Estimated by a model fitted to DFT

ML-estimated r2SCAN+rVV10 gives P4/mmm FeNi(001) on R-3m MoB2(10-11) a work of separation of 5.3 J/m².
ML-estimated r2SCAN+rVV10 predicts that cubic La(100) with a ZrB12(111) overlayer has a work of separation of 4.09 J/m².
ML-estimated r2SCAN+rVV10 predicts that Pm-3m ErMg(110) on Pnma ZrPtGe(001) has a work of separation of 3.26 J/m².
ML-estimated r2SCAN+rVV10 predicts that Pm-3m Cu3Au(111) on Pnma MoO3(100) (remark: this method failed a lab check: work of separation) has a work of separation of 0.76 J/m².
ML-estimated r2SCAN+rVV10 predicts that SrCl2(110) with a MgTe2(100) overlayer has a work of separation of 0.25 J/m².
ML-estimated r2SCAN+rVV10 predicts that SnO(001) with a Mg(10-10) overlayer (remark: this method failed a lab check: work of separation) has a work of separation of 0.39 J/m².
ML-estimated r2SCAN+rVV10 predicts that Cu2GeS3(010) with a Ti3AlC(110) overlayer (remark: this method failed a lab check: work of separation) has a work of separation of 3.78 J/m².
ML-estimated r2SCAN+rVV10 predicts that MnS(100) with a Rh2P(110) overlayer (remark: this method failed a lab check: work of separation) has a work of separation of 1.3 J/m².